Estimates, from a fitted model

For each compound: ML-estimated linear thermal expansion coefficient [10⁻⁶/K]; ML-estimated mean atomic volume [Å³]; ML-estimated bulk modulus [GPa]; ML-estimated thermal conductivity κ [W/(m K)]
GeN, 9.3 13.80 84 51
Be2Si, 7.5 11.67 105 41.9
LuSi2C, 8.9 14.61 128 24.3
MgRbBr3, 33.6 30.7 18.4 0.72
Na2GeTeSe2, 23.8 28.0 22.5 0.64
Ag2HgGeTe4, 7.9 30.8 42.4 0.67
AgZnSb, 20.3 20.9 64 18.9
Na2CrO8S2, 17.6 12.27 49.9 2.44